Surrogate-model predictions for materials that may not exist (not calculations).

We ran ML-r²SCAN shifted to the HSE06 gap with spin–orbit coupling on AcSeAt (R-3m) and found that its refractive index at 589 nm (across c) is 2.44.
We ran ML-r²SCAN shifted to the HSE06 gap on Ba$_{3}$SrSn$_{2}$O$_{6}$ (#164) and found that its refractive index at 589 nm (across c) is 2.25.
When Li$_{2}$MgMnBi$_{2}$ (#115) is calculated with ML-r²SCAN+rVV10 shifted to the HSE06 gap, the refractive index at 589 nm (across c) is 4.00.
When NiSnWO$_{6}$ (#102) is calculated with ML-r²SCAN shifted to the HSE06 gap, the refractive index at 589 nm (across c) is 2.29.
We ran ML-r²SCAN+rVV10 shifted to the HSE06 gap on Cs$_{2}$KSn$_{2}$Br$_{7}$ (#139) and found that its refractive index at 589 nm (across c) is 2.53.
We ran ML-r²SCAN+U shifted to the HSE06 gap on FeAsO4 (I-4m2) and found that its refractive index at 589 nm (across c) is 2.01.
When BaSiTeO$_{6}$ (#163) is calculated with ML-r²SCAN shifted to the HSE06 gap, the refractive index at 589 nm (across c) is 1.79.
When Rb$_{2}$USb$_{2}$P$_{4}$O$_{19}$ (#148) is calculated with ML-r²SCAN shifted to the HSE06 gap, the refractive index at 589 nm (across c) is 1.67.
When silver thioantimonite (#148) is calculated with ML-r²SCAN+rVV10 shifted to the HSE06 gap, the refractive index at 589 nm (across c) is 3.90.
When trigonal CrDySO6 (P-31c, #163) is calculated with ML-r²SCAN+U shifted to the HSE06 gap, the refractive index at 589 nm (across c) is 1.96.
When Na3P3W2O15 (R3m) is calculated with ML-r²SCAN shifted to the HSE06 gap, the refractive index at 589 nm (across c) is 1.83.
When MgScInCl6 (P-31c) is calculated with ML-r²SCAN+rVV10 shifted to the HSE06 gap, the refractive index at 589 nm (across c) is 1.90.
When ZnSiTeO6 (P42nm) is calculated with ML-r²SCAN shifted to the HSE06 gap, the refractive index at 589 nm (across c) is 1.92.
When MgBeO$_{2}$ (#122) is calculated with ML-r²SCAN shifted to the HSE06 gap, the refractive index at 589 nm (across c) is 1.68.
When K$_{3}$NaRuO$_{6}$ (#167) is calculated with ML-r²SCAN shifted to the HSE06 gap, the refractive index at 589 nm (across c) is 2.85.
When Be2SnGeAs4 (I-4) is calculated with ML-r²SCAN shifted to the HSE06 gap, the refractive index at 589 nm (across c) is 3.96.